According to ML-r2SCAN meta-GGA, Ti5Si3 deposited on N-terminated diamond(001) has a specific interfacial energy of 1.9 J m⁻².

At the ML-r2SCAN meta-GGA level, Mo3Sb/amorphous Al2O3 (remark: a learned potential made the glass; this method failed a lab check) shows a Φ_m,eff of 4.3 eV.